Estimated by a model fitted to DFT

Compound & Functional & Remark & Result \\
\hline
Ca(001)/orthorhombic perovskite-type YAlO$_{3}$(001) & surrogate r2SCAN+rVV10 & this method failed a lab check: a work of adhesion's change between two substrates & ideal work of separation (W$_{sep}$) 1.18 J/m² \\
hexagonal SrCuAs(10$\bar{1}$0) covered by cubic ThN(100) & surrogate r2SCAN+rVV10 & this method failed a lab check: work of separation & separation work 1.41 J/m² \\